Calculated results with some random noise added

1. polar orthorhombic HfO2, C_int carrying total charge +4: approximate r2SCAN migration barrier (along [0 0 1]) 1.06 eV
2. wurtzite GaN, F_N substitution next to a H atom at an interstitial site: approximate HSE06 ε(+3/+1) − E_V 0.95 eV
3. sapphire (Al2O3), C on the Al sublattice directly beside Zn substituting for Al: approximate HSE06 complex binding energy, C_Al(-1) + Zn_Al(-1) → C_Al–Zn_Al(-2) -0.04 eV
4. 4H-SiC, Cl_C substitution paired with Ti at a Si site: approximate HSE06 (+2/+1) level measured from the valence band maximum 2.02 eV
5. bixbyite Y2O3, Zr_Y substitution beside a Ca_Y substitution: approximate HSE06 charge-conserving binding energy for Ca_Y(-1) + Zr_Y(+1) → Ca_Y–Zr_Y(0) 0.41 eV
6. β-Si3N4 [P63/m], Mg on Si's site next to P on Si's site: approximate HSE06 location of ε(0/-1) above the valence band edge 0.97 eV
7. monoclinic ZrO2, nearest-neighbor pair of F in place of one O atom and Al at a Zr site: approximate HSE06 charge-neutral pair binding energy 4.73 eV
8. HfZrO4 [Pc], W on Hf's site next to interstitial O, an ordered alloy: approximate HSE06 (remark: W_Hf–O_i(-5) may not be converged; some electrons of W_Hf–O_i(-5) may be the host's own) (-2/-5) level measured from the valence band maximum 5.11 eV